Surrogate-model predictions

Q: What does estimated r²SCAN+rVV10 give for ScAl<sub>3</sub>(100) [Pm-3m] with a WP<sub>2</sub>(010) [Cmc2<sub>1</sub>] overlayer?
A: The work of separation is 2.17 J/m².

Task: estimate the estimated r²SCAN+rVV10 result for Fd-3m YPt2(111) on I4/mmm K2MgH4(001) (remark: this method failed a lab check: work of separation).
Answer: work of separation 0.97 J/m²